Neural-network predictions for materials that may not exist.

According to an ML model of a dielectric-dependent hybrid+SOC, the junction between YAlO3 and LaAl0.5Y0.5O3, pseudomorphic on SrHfO3(001) (remark: this method failed a lab check) has a valence band offset of YAlO3 with respect to LaAl0.5Y0.5O3 of -0.05 eV.
According to ML-HSE06 hybrid DFT, InAlSiO5 (Pnma) has an electronic dielectric constant of 2.94.
According to ML-r2SCAN+U, LiCo3Fe7GeO16 (I4122) has a conduction-band effective mass of 2.53 m₀.
According to ML-r2SCAN+rVV10, NiTi6N4 (Cmcm) has an elastic shear modulus of 143 GPa.